A fitted model's guesses for known or invented materials (not first-principles results).

With ML-r2SCAN with HSE06's shift, we obtain for amorphous In14Ge23As13Se50 (remark: a learned potential made the glass; this method failed a lab check) an estimated Tauc gap of 1.06 eV. Calculations on amorphous Hf62Sc38 oxynitride with 36% N with an ML model of a learned potential yield a density of 5.42 g/cm³.